Within ML-r²SCAN, CsTa(AsO4)2 (C2/m) is found to have an electron Frohlich coupling of 5. Within ML-r²SCAN, monoclinic C14H16B2FeO4 (C2/m) is found to have a r2SCAN gap without the coupling of 3.3 eV. Cs2HfIn2 (Ibam) was studied in ML-r²SCAN+rVV10, where its distance to the next valence band equals 0.42 eV. Within ML-r²SCAN, orthorhombic Cu3Ag8Ba3 (Immm) is found to have a resistivity times mean free path along best axis of 19 ×10⁻¹⁶ Ω m². Within ML-r²SCAN, tetragonal AuPd2Ca5 (I4/mcm) is found to have a sunlight absorbed by an opaque piece of 37 %. Sc on Cd's site in Mg9Cd8Se9S8 (Imm2) was studied in ML-r²SCAN+rVV10 with HSE06 band edges (remark: further charges may be stable), where its transition level below conduction band (0/-1) equals 0.0 eV. Within ML-r²SCAN, tetragonal Sn3Zn4ScLa2 (P-4m2) is found to have an interband ε2 (3 eV) of 17. Within ML-r²SCAN, hexagonal BiRhTi (P-62m) is found to have an interband ε2 (2 eV) of 25. Within ML-r²SCAN+rVV10, the LaInO3(010)/Pt3Sn(111) interface is found to have a spacing of 2.0 Å. tetragonal Pt3PdCo3Al4La10 (P-4m2) was studied in ML-r²SCAN, where its colour CIELAB (L*) equals 79. La4Pd12Ag (Im-3m) was studied in ML-r²SCAN, where its absorption of a small sphere in water (700 to 1350 nm) equals 5.5 μm²/μm³. C8H8Ag2N6O7S (Cc) was studied in ML-r²SCAN+rVV10, where its cohesive energy equals 4.6 eV/atom. Within ML-r²SCAN, Ca2Au2Al6Si3 (I4mm) is found to have an interband ε2 (3 eV) of 22. Within ML-r²SCAN and HSE06, triclinic RuMgCl6 (P-1) is found to have an ionic permittivity of 2.1. triclinic C10H13NO5Mo (P-1) was studied in ML-r²SCAN+rVV10, where its predicted least direct gap equals 2.4 eV. Within ML-r²SCAN+SOC, monoclinic AlY2N3 (C2/c) is found to have a valence spin splitting of 0.0 meV. Within ML-r²SCAN, Sm2Pd2O7 (Fd-3m) (at 300 K) is found to have a median speed (heat carriers) of 3.2 km/s. Within ML-r²SCAN, Ca2Au7 (Cmcm) is found to have an interband ε2 (2 eV) of 11. Within ML-r²SCAN+SOC, orthorhombic InLiCs2P2 (Ibam) is found to have a valence spin splitting of 0.0 meV. ZrMnS (Pnma) was studied in ML-r²SCAN, where its widest phonon gap equals 30 cm-1. Within ML-r²SCAN+rVV10, tetragonal BaGaAl2Sr (P4/mmm) is found to have a resistivity times mean free path of 27 ×10⁻¹⁶ Ω m². the VH2(111)/HfO2(010) [Pbca] interface, lattice match 2 was studied in ML-r²SCAN+rVV10, where its shortest distance across equals 1.9 Å. monoclinic W2AlCuO8 (P2/c) was studied in ML-r²SCAN, where its r2SCAN gap without the coupling equals 0.9 eV. Within ML-r²SCAN+rVV10, monoclinic PuAgNaS3 (P2_1/m) is found to have a bulk over shear modulus of 2.4.